Estimated by a model fitted to DFT

diamond cubic Si, nearest-neighbour configuration of an extra Li atom between lattice sites and a single Cl interstitial | ML-estimated HSE06 | association energy for Cl_i(0) + Li_i(+1) → Cl_i–Li_i(+1): 0.36 eV
wurtzite GaN (space group P63mc), As on N's site next to Na on Ga's site | ML-estimated HSE06 | binding energy associated with As_N(0) + Na_Ga(0) → As_N–Na_Ga(0): 1.5 eV
bulk 2H-WSe2, Mg on W's site next to Si on Se's site | ML-predicted HSE06 | pair binding energy at total charge -2: 0.52 eV
polar orthorhombic HfO2, extra, interstitial hydrogen atom beside a phosphorus atom occupying a hafnium site | ML-estimated HSE06 | binding energy for P_Hf(-3) + H_i(-1) → P_Hf–H_i(-4): 0.73 eV
α-quartz GeO2 (space group P3121), first-neighbour pair formed by Y at a site normally held by Ge and C on the Ge sublattice | ML-HSE06 (remark: shallow levels aren't counted) | 0/-1 charge-state transition energy above the VBM: 2.21 eV
β-Ga2O3, Mo on Ga's site next to a vacancy of Ga | ML-estimated HSE06 | defect-pair binding energy for Mo_Ga(+1) + v_Ga(-3) → Mo_Ga–v_Ga(-2): 1.54 eV
cubic Sc2O3 (space group Ia-3), Be_Sc substitutional defect as a nearest neighbour of Si at a site normally held by O | estimated HSE06 (remark: shallow levels aren't counted) | transition level above valence band (-1/-2): 4.2 eV
wurtzite ZnO, Cu_Zn-Co_i complex | ML-HSE06 (remark: shallow levels aren't counted) | ε(+3/+2) referenced to the valence band edge: 0.23 eV
cubic ZnTe, Na interstitial beside interstitial H | estimated HSE06 (remark: shallow levels aren't counted) | energy of the +2/0 transition above the valence band top: 0.71 eV
CaF2 (space group Fm-3m), I_F-V_F pair | ML-HSE06 (remark: shallow levels aren't counted) | +2/+1 thermodynamic level (from VBM): 1.95 eV
diamond (C), nearest-neighbor pair of a carbon atom at an interstitial site and scandium on the carbon site | surrogate HSE06 | binding energy (positive if they attract) (Sc_C(+1) + C_i(+1) → Sc_C–C_i(+2)): 4.96 eV
zinc-blende ZnS, Ag on Zn's site next to Ta on Zn's site | ML-predicted HSE06 (remark: shallow levels aren't counted) | 0/-1 thermodynamic level (from VBM): 3.24 eV
wurtzite AlN (space group P63mc), As_N substitution paired with substitutional Hf on the Al sublattice | estimated HSE06 (remark: shallow levels aren't counted) | transition level above valence band (0/-1): 5.12 eV
tetragonal ZrO2, -1 state of Sb(i) | ML-predicted HSE06 | hopping barrier for long-range diffusion: 0.95 eV
germanium, interstitial O atom next to the Zn-on-Ge substitution | estimated HSE06 | Fermi-level-dependent binding energy at mid-gap: 0.03 eV
In0.5Ga0.5As, with In and Ga in alternate (001) planes (the real alloy is mostly random), Nb replacing an In atom next to a Cr atom at an interstitial site | surrogate HSE06 | binding energy (positive if they attract) (Nb_In(0) + Cr_i(+1) → Nb_In–Cr_i(+1)): 0.49 eV